{"compound": "Mg4Pt2InGa", "space_group": "P-6m2", "method": "ML-DFT-r2SCAN", "density [g/cm³]": 7.6}